Estimates from a network trained on simulations for possibly hypothetical materials

C6Cl5Cs4Ga6 (space group C2/c)
functional: ML-DFT (r2SCAN)
bulk modulus: 29.8 GPa

amorphous SiZrYAlOxNy (Si:Zr:Y:Al = 70:17:8:5, O:N = 80:20)
functional: ML-r2SCAN+rVV10
remark: a learned potential made the glass
formation energy: -2.72 eV/atom

tungsten dinitride (WN2) (space group Fd-3m), O_N
functional: ML-r2SCAN with HSE06 band edges
remark: further charges may be stable
transition level above valence band (+1/0): 1.39 eV

InGeSe3 (space group R-3), interstitial Li
functional: an ML model of the study of a defect (r2SCAN+rVV10, against HSE06's band edges)
remark: further charges may be stable
defect's formation energy in mid-gap, under the growth that favours it: -0.16 eV

Fm-3m CaO(100) on F-43m AlSb(110)
functional: ML-r2SCAN+rVV10
remark: this method failed a lab check
work of separation: 0.65 J/m²

F4MnZn (space group Cc)
functional: ML-r2SCAN+U
mean electron effective mass: 0.50 m_e

In0.1875Al0.5Ga0.3125P–Al0.3125Ga0.6875As0.625P0.375 heterointerface on GaSb(110)
functional: ML-HSE06 with spin–orbit coupling
remark: this method failed a lab check
electron barrier from the first layer into the second: -0.07 eV

LiMgN2Pr (space group I-4m2)
functional: ML-r2SCAN+rVV10
bulk modulus: 110 GPa